# Approximate values from a learned model for materials that may not exist

ML-r²SCAN run on K₂In₂Br₃F (Cc, no. 9) finished: bulk modulus = 13.0 GPa
ML-r²SCAN+rVV10 run on Hf₉InSn₂ (P4/mmm, no. 123) finished: bulk modulus = 118 GPa
ML-r²SCAN run on NbWS₄ (P6̄m2, no. 187) finished: bulk modulus = 43.1 GPa
ML-r²SCAN run on CsKLiBr₃ (Cmcm, no. 63) finished: bulk modulus = 13.6 GPa
ML-r²SCAN run on SrO₄Zn₄ (Pmna, no. 53) finished: bulk modulus = 102 GPa
ML-r²SCAN run on ReTcHgO₈ (P4̄m2, no. 115) finished: bulk modulus = 17.2 GPa
ML-r²SCAN run on Zr₃NS₄O₁₇F₅ (P1, no. 1) finished: bulk modulus = 16.9 GPa
ML-r²SCAN run on Li₅Rh₃Ga₈ (Pm3̄m, no. 221) finished: bulk modulus = 100 GPa
ML-r²SCAN run on Sc₃Au₂Zn₄ (C2/m, no. 12) finished: bulk modulus = 97 GPa
ML-r²SCAN+U run on Sr₄CoNbO₈ (Cmmm, no. 65) finished: bulk modulus = 138 GPa
ML-r²SCAN run on MnZnInRu (I4mm) finished: bulk modulus = 126 GPa
ML-GGA-PBEsol run on SrZn₄Si₂ (C2/c, no. 15) finished: bulk modulus = 72 GPa
ML-r²SCAN+rVV10 run on Cd₄(BH₄)I₇ (P3m1, no. 156) finished: bulk modulus = 15.5 GPa
ML-r²SCAN run on BaSi₄O₉ (Ima2, no. 46) finished: bulk modulus = 83 GPa
ML-r²SCAN+rVV10 run on In5AgBiTe2Se8 (Cm) finished: bulk modulus = 26.4 GPa
ML-r²SCAN run on La₂PdCu₄Ga₃ (P4̄m2, no. 115) finished: bulk modulus = 95 GPa